Formula & Space group & Method & Electron band mass [mₑ] \\
\hline
K4SnO3(NH2)2 & P21/c, monoclinic & ML-r²SCAN & 0.5 \\